These calculated values have been blurred a little, so none is exact.

With exchange and correlation described by approximate HSE06, the association energy (neutral defects, positive = bound) for the vacancy–niobium complex (V(Ti)–Nb(Ti)) in rutile TiO2 (remark: sensitive to the host's soft mode; the host may rearrange around Nb_Ti–v_Ti(0); the host may rearrange around v_Ti(0)) is 2.03 eV.
Evaluating the association energy (neutral defects, positive = bound) for the vacancy–magnesium complex (V(O)–Mg(Zn)) in wurtzite ZnO with approximate HSE06 gives -0.70 eV.
With approximate HSE06, the association energy (neutral defects, positive = bound) for La on Zr's site next to P on Si's site in ZrSiO4 (I41/amd) is about 6.24 eV.
For the scandium–hafnium complex (Sc(Al)–Hf(Al)) in wurtzite AlN, approximate HSE06 gives the association energy (neutral defects, positive = bound) as 0.37 eV.
For the silicon–arsenic complex (Si(C)–As(C)) in cubic diamond (C), the association energy (neutral defects, positive = bound) at the approximate HSE06 level of theory is -2.22 eV.
Estimated association energy (neutral defects, positive = bound) for the zinc–tellurium complex (Zn(Ga)–Te(As)) in CuAu-type In0.5Ga0.5As (modeled as an ordered alloy) (approximate HSE06): about 0.71 eV.
The approximate HSE06 functional places the association energy (neutral defects, positive = bound) for the antimony–boron complex (Sb(Si)–B(Ge)) in zinc-blende Si0.5Ge0.5 (modeled as an ordered alloy) at 1.5 eV.
The value we adopt for the approximate HSE06 association energy (neutral defects, positive = bound) of the germanium–germanium complex (Ge(In)–Ge(In)) in bixbyite In2O3 is about -0.7 eV.
For Ge on Si's site next to Zn on Si's site in diamond cubic Si (Fd-3m), the association energy (neutral defects, positive = bound) at the approximate HSE06 level of theory is about 0.40 eV.
At the approximate HSE06 level, the association energy (neutral defects, positive = bound) for a vacancy of Si next to a vacancy of Si in zinc-blende SiGe (F-43m, an ordered alloy) (remark: v_Si–v_Si(0) can rearrange into a lower defect; v_Si–v_Si can rearrange into a lower defect) is 1.01 eV.
The approximate HSE06 data give the association energy (neutral defects, positive = bound) for Sn on Hf's site next to Zr on Hf's site in monoclinic HfO2 (P21/c) as 0.31 eV.
Approximate HSE06 puts the association energy (neutral defects, positive = bound) for the lutetium–calcium complex (Lu(Hf)–Ca(Hf)) in monoclinic HfO2 (remark: the host may rearrange around Ca_Hf–Lu_Hf(0); the host may rearrange around Ca_Hf(0)) at about 0.86 eV.
For Zn on Ga's site next to interstitial H in zinc-blende GaAs (F-43m), the approximate HSE06 association energy (neutral defects, positive = bound) is about 1.83 eV.
For a system consisting of the carbon–beryllium complex (C(B)–Be(B)) in h-BN, the approximate HSE06 association energy (neutral defects, positive = bound) is about 4.42 eV.
